Estimates for ideal, clean interfaces

## ditungsten boride (101) on an yttrium dodecaboride (110) substrate
estimated r²SCAN+rVV10 results
work of separation (WoS): 4.94 J m-2

## P6/mmm NdGa2(10-11) on Immm V3B4(112)
estimated r²SCAN+rVV10 results
work of separation (WoS): 2.75 J m-2